Estimates for ideal, clean interfaces

bcc V(110) on an α-MoB(001) substrate | ML-predicted r2SCAN+rVV10 | work of separation W_sep: 5.85 J m-2
AgMg(110) on B-ended ScB2(0001) (aluminium diboride structure) | ML-predicted r2SCAN+rVV10 (remark: this method has passed no lab check, and failed one on pairs that react) | work of separation W_sep: 3.24 J m-2
CsCl-type PrHg(110) on a hexagonal NiAs(10-10) substrate | ML-predicted r2SCAN+rVV10 | work of separation W_sep: 2.08 J m-2
hexagonal Nb3S4(10-10) on an orthorhombic SrSnO3(001) substrate | ML-predicted r2SCAN+rVV10 (remark: this method failed a lab check: work of separation) | work of separation W_sep: 1.65 J m-2
AuCu3-type TmIn3(110) on a cubic FeRh(110) substrate | ML-predicted r2SCAN+rVV10 | work of separation W_sep: 2.6 J m-2
perovskite GdScO3(001) on a rock-salt NaI(110) substrate | ML-predicted r2SCAN+rVV10 | work of separation W_sep: 0.48 J m-2
fluorite-type PtIn2(110) on a fcc Cu(100) substrate | ML-predicted r2SCAN+rVV10 | work of separation W_sep: 2.57 J m-2
hexagonal ZrNi3(0001) on a monoclinic TaSb2(001) substrate | ML-predicted r2SCAN+rVV10 | work of separation W_sep: 3.42 J m-2
P63/mmc TiSe(10-10) on P63mc CuI(10-10) | ML-predicted r2SCAN+rVV10 (remark: this method failed a lab check: work of separation) | work of separation W_sep: 0.51 J m-2
CrB-type TaB(010) on a cubic ScAuSn(110) substrate | ML-predicted r2SCAN+rVV10 (remark: this method failed a lab check: work of separation) | work of separation W_sep: 3.55 J m-2
Pm-3m RuAl(110) on Fddd SrN6(011) | ML-predicted r2SCAN+rVV10 (remark: this method failed a lab check: work of separation) | work of separation W_sep: 0.78 J m-2
orthorhombic Pt3Ge2(101) on a tetragonal SrMoO4(112) substrate | ML-predicted r2SCAN+rVV10 (remark: this method failed a lab check: work of separation) | work of separation W_sep: 0.62 J m-2